Within an ML model of a calculation of effective masses (r2SCAN on HSE06's structure, without spin-orbit coupling), MgNiO2 [P3m1] is found to have a mean hole mass of 2.90 mₑ.

Within ML-DFT (r2SCAN), Cd$_2$ZnSe$_2$S [Cm, monoclinic] is found to have a hole mass of 0.71 m_e.

Fr$_4$Rb$_2$Ce$_3$Ag$_6$Te$_{12}$ [P1, triclinic] was studied in ML-r2SCAN+rVV10, where its hole mass equals 1.77 m_e.

Within ML-DFT (r2SCAN), KGeN4HO5 [Cc] is found to have a hole mass of 9.9 m_e.